compound  symmetry  case  functional  remark  result
TiSrOx glass (Ti:Sr = 55:45)  -  -  ML-r²SCAN+rVV10  a learned potential made the glass  avg. CN of cations 6.09
La6Sb5Se  C2/m, No. 12  -  ML-r²SCAN+rVV10  -  D(E_F) 0.229 per eV per atom
InSbO4 (indium antimonate)  P21/c, No. 14  Sn_Sb  ML-HSE  further charges may be stable  (+/0) thermodynamic transition level below the conduction band edge 2.48 eV
KMgAlF6  P1, No. 1  -  ML-DD-r²SCANH  -  excess of the smallest direct bandgap over the fundamental bandgap at the DD-r2SCANH level 0.012 eV
Hg2Sb2AsBr  R3m, No. 160  -  ML-r²SCAN+rVV10  -  average volume per atom 30.9 Å3/atom
Zr2RhMg2  P4/mbm, No. 127  -  ML-r²SCAN  -  reflectance at the local minimum of the reflection spectrum 48.6 %
K2FrAlSb2  Ibam, No. 72  at 300 K  ML-r²SCAN+rVV10  -  median group speed of heat-conducting phonon modes 1.41 km s⁻¹
KCoVO4  R-3, No. 148  -  ML-r²SCAN+U  -  basal-plane hole effective mass 6.3 m_0
Rb2O2H2SeF4  Fmm2  -  ML-r²SCAN  -  zero-point vibrational energy 91 meV per atom
I41/amd Sn(101) deposited on R-3c NaNO3(10-14)  -  -  ML-r²SCAN+rVV10  -  shortest nearest-neighbor distance across the interface 2.71 Å
AgBi5Te4Se4  P-42m, No. 111  -  ML-r²SCAN+rVV10 and r²SCAN  -  polaron effective mass m_p* (holes) 0.60 m_0
Cs3Er2I9  Pmma, No. 51  -  ML-r²SCAN+rVV10  -  electron effective mass along [001] 1.96 m_0
Cs3Sc7S12  Pbam, No. 55  -  ML-r²SCAN+SOC  -  CB spin-splitting coefficient α 0.0000 eV Å
Na3Zn2SbO6  C2/m, No. 12  -  ML-r²SCAN  -  lattice vibrational free energy at 100 K 56.9 meV per atom
CoGa2S4 (cobalt thiogallate)  I-42m, No. 121  -  ML-r²SCAN and HSE06  -  elastic constant C13 41 GPa
GeH2Se  Pnna, No. 52  -  ML-r²SCAN+rVV10 shifted to the HSE06 gap  -  Abbe number 15.7